Predictions of a model fitted to DFT for known or invented materials

When trigonal CaMgAl4C4 [P-3m1] is calculated with ML-r2SCAN, the hole effective mass is 0.77 m_e.

We ran ML-HSE06 on triclinic K2NaY8Cu [P-1] and found that its predicted energy gap is 0.00 eV.

We ran ML-r2SCAN with HSE06's shift on non-crystalline Ge14Si31Te55 (remark: a learned potential made the glass; this method failed a lab check) and found that its predicted Tauc optical gap is 0.96 eV.

When tetragonal Nb5VPt2 [P-4m2] is calculated with ML-r2SCAN, the modulus of rigidity is 100 GPa.

We ran ML-r2SCAN+U+rVV10 on MnF3·3H2O [R3m] and found that its predicted energy gap is 2.09 eV.

We ran ML-r2SCAN+rVV10 with HSE06 band edges on Pnma GdScO3(110) on Fm-3m Li2O(111) (remark: 4f levels left out) and found that its VBO (GdScO3 relative to Li2O) is -0.19 eV.

When the (01-12) surface plane of rhombohedral W3B [R-3c] is calculated with ML-PBEsol, the surface energy is 3.20 J m⁻².

We ran ML-r2SCAN on tetragonal Li2TlLaO4 [I-42m] and found that its predicted energy gap is 2.21 eV.

We ran ML-r2SCAN on monoclinic Ni2SbGe [P2/m] and found that its bulk modulus B is 133 GPa.

We ran ML-r2SCAN+rVV10 on hexagonal V10Fe4Ag6Te15 [P63] and found that its predicted energy gap is 0.03 eV.

When tetragonal Mn3O4 (manganomanganic oxide) [P42/mbc] is calculated with ML-r2SCAN, the κL (avg., isotopically pure, 300 K, r2SCAN-BTE) is 11.5 W/m·K.

When Sm2Hf2O7 pyrochlore is calculated with ML-HSE06 (remark: 4f levels left out), the predicted energy gap is 5.20 eV.

We ran ML-r2SCAN with HSE06 band edges on a tellurium-on-aluminum antisite defect (TeAl) in orthorhombic ZnAl2As2Te [Pca21] (remark: further charges may be stable) and found that its charge-state transition level (+1/0) referenced to the VBM is 0.96 eV.

When Cl migration by the vacancy mechanism in FeCl2 [R-3m] (charge: -1, path: the easiest) is calculated with ML-HSE06 on a learned potential's paths, the E_mig is 0.76 eV.

We ran ML-PBEsol on the (211) surface plane of cubic Sr3Cd3Si2O2 [Pm-3m] and found that its work function is 2.86 eV.

We ran ML-r2SCAN on rhombohedral SmIr2Si2 [R3m] and found that its modulus of rigidity is 87 GPa.

When monoclinic Sc8Al2Zn [P21] is calculated with ML-r2SCAN, the Drude plasma frequency is 1.26 eV.

We ran ML-r2SCAN on orthorhombic Bi3BS6 [Cmc21] and found that its bulk modulus B is 53 GPa.

We ran ML-r2SCAN+rVV10 on Ba2MgSb2 [Cmc21] (at 300 K) and found that its lattice contribution to thermal conductivity in the isotopically pure limit is 1.85 W/m·K.

When nitrogen at the oxygen position (NO) in monoclinic Bi6ZnO7(PO4)2 [C2] is calculated with ML-HSE06 (remark: further charges may be stable), the charge-state transition level (0/-1) referenced to the VBM is 1.34 eV.

When the amorphous SiO2/HfO2 interface with 10.9×10¹⁴ cations per cm² (50% Sr, 50% Zr) added as an oxide layer is calculated with ML-r2SCAN (remark: a learned potential made the glass; this method failed a lab check; the HfO2 is largely crystalline), the Vth change is -0.695 V.

We ran ML-r2SCAN with HSE06 band edges on a GdSi/AlGaN2(000-1) Schottky junction (remark: this method failed a lab check; 4f levels left out) and found that its Ec − EF at the interface is 1.80 eV.

When tetragonal MnCoSiN [P4/nmm] is calculated with ML-r2SCAN, the bulk modulus B is 188 GPa.

When the tetragonal TeO2(100)/orthorhombic BaCeO3(010) interface is calculated with ML-r2SCAN+rVV10 with HSE06 band edges, the VBO (TeO2 relative to BaCeO3) is -0.24 eV.

We ran ML-r2SCAN+rVV10 on orthorhombic BaHgF4 [Cmc21] and found that its predicted energy gap is 2.63 eV.

We ran ML-r2SCAN with HSE06 band edges on a Sc2Sb/GaN(0001) Schottky junction (remark: this method failed a lab check) and found that its Ec − EF at the interface is 0.44 eV.

We ran ML-HSE06+SOC on the ZnCdS (Zn fraction 0.125)/GaAsSb (Sb fraction 0.75) heterojunction grown on InP(001) (remark: this method failed a lab check) and found that its VBO (Zn0.125Cd0.875S relative to GaAs0.25Sb0.75) is -1.95 eV.

When β-Al1.25Ga0.75O3/β-Al1.5Ga0.5O3 on β-In0.5Ga1.5O3(−201) is calculated with an ML model of a dielectric-dependent hybrid+SOC (remark: this method failed a lab check), the VBO (β-Al1.25Ga0.75O3 relative to β-Al1.5Ga0.5O3) is 0.10 eV.

When the (113) surface plane of orthorhombic TiNbSi [Fmmm] is calculated with ML-RPBE, the RPBE-calculated nitrogen adsorption energy ΔE_N* is -2.19 eV.

We ran ML-r2SCAN on triclinic ordered Sr0.5Ca0.5Ta1.5Nb0.5Si4O14 [P1] and found that its modulus of rigidity is 53 GPa.

We ran ML-HSE06+SOC on the InAsP (P fraction 0.5625)/In0.5Al0.5As0.8125Sb0.1875 heterojunction grown on GaSb(001) (remark: this method failed a lab check) and found that its CBO (In0.5Al0.5As0.8125Sb0.1875 relative to InAs0.4375P0.5625) is 0.38 eV.

When the (101) surface plane of monoclinic Ba2SiSb6 [C2/m] is calculated with an ML model of the study of adsorption in HSE06+D4 (starting from r2SCAN's structures), the S* adsorption energy ΔE_ads (hybrid DFT, HSE06+D4) is -0.98 eV.